These calculated values have been blurred a little, so none is exact.

For reference, the approximate r²SCAN (Ansatz, unrelaxed) segregation energy from the bulk for the arsenic dopant replacing silicon at site 1 of atomic plane 2 (coordinated by 4 Si) at the interface between silicon and amorphous Ti<sub>0.50</sub>Si<sub>0.50</sub>, wide sample 3 is -0.6 eV.
Approximate r²SCAN (Ansatz, on VASP's structure, k points: 4) | a-Co<sub>0.50</sub>Si<sub>0.50</sub>/Si contact sample 1 with interstitial B in the film (site 1, neighbors: 1 Co, 3 Si) | segregation energy from the bulk | about -0.77 eV
What does approximate r²SCAN (VASP, relaxed) give for the segregation energy from the bulk of an amorphous Ti<sub>0.50</sub>(Si,Ge)0.50 contact on Si<sub>0.5</sub>Ge<sub>0.5</sub> (sample 10) with the Ge atom at site 4 of layer 2 (coordinated to 2 Ti, 2 Ge and 1 Si) replaced by As? -0.9 eV.
Approximate r²SCAN (VASP, relaxed) segregation energy from the bulk for sample 1 of the contact of amorphous Ti<sub>0.33</sub>(Si,Ge)0.67 on Si<sub>0.5</sub>Ge<sub>0.5</sub> with Ge replaced by S at plane 2, site 3 (1 Ge and 3 Si neighbours): -0.84 eV.
Modelling a-Ti<sub>0.50</sub>Ge<sub>0.50</sub>/Ge (contact sample 1, dopant: As_Ge, plane 2, site 2, NN: 4 Ge) with approximate HSE06 (VASP, unrelaxed), one finds that the segregation energy from the bulk is -0.54 eV.
At the approximate HSE06 with spin–orbit coupling level, the segregation energy from the bulk for Se for Si in plane 2 (site 1, with 4 Si as neighbours) at a contact of amorphous Ti0.50Si0.50 on Si, sample 19 is about -2.2 eV.
With approximate r²SCAN (VASP, relaxed), the segregation energy from the bulk for B for Si in plane 1 (site 1, with 1 Ge and 3 Si as neighbours) at a contact of amorphous Ti0.33(Si,Ge)0.67 on Si0.5Ge0.5, sample 3 is -0.2 eV.
For reference, the approximate HSE06 (VASP, unrelaxed, k points: 2) segregation energy from the bulk for substitutional B on Si site 3 (3 Co and 2 Si neighbors) in layer 1 of the a-Co<sub>0.50</sub>Si<sub>0.50</sub>/Si interface (sample 4) is about -0.8 eV.
The approximate r²SCAN (Ansatz, unrelaxed) data give the segregation energy from the bulk for Se for Si in plane 2 (site 1, with 4 Si as neighbours) at a contact of amorphous Ti0.50Si0.50 on Si, sample 19 as -1.75 eV.
For the segregation energy from the bulk for the C-on-Ge defect in atomic layer 2 (site 5, next to 3 Ge and 1 Si atoms) of the Si<sub>0.5</sub>Ge<sub>0.5</sub>/amorphous Ti<sub>0.50</sub>(Si,Ge)0.50 junction, wide sample 9, the approximate r²SCAN (Ansatz, unrelaxed) value is about 0.27 eV.
Q: What is the approximate HSE06 with spin–orbit coupling segregation energy from the bulk for S for Si in the film (site 13, with 6 Ti and 1 Si as neighbours) at a contact of amorphous Ti0.50Si0.50 on Si, sample 8? A: -2.7 eV.
If you need the segregation energy from the bulk for substitutional Se on Si site 2 (2 Ti and 3 Si neighbors) in layer 1 of the a-Ti<sub>0.50</sub>Si<sub>0.50</sub>/Si interface (sample 13), approximate r²SCAN (Ansatz, on VASP's structure) gives about -1.6 eV.
The approximate HSE06 with spin–orbit coupling data give the segregation energy from the bulk for the gallium dopant replacing silicon at site 1 of atomic plane 3 (coordinated by 4 Si) at the interface between silicon and amorphous Ti<sub>0.50</sub>Si<sub>0.50</sub>, wide sample 6 as about -0.69 eV.
This section concerns As for Si in plane 4 (site 1, with 4 Si as neighbours) at a contact of amorphous Pt0.50Si0.50 on Si, sample 3, whose segregation energy from the bulk in approximate HSE06 with spin–orbit coupling is -1.05 eV.
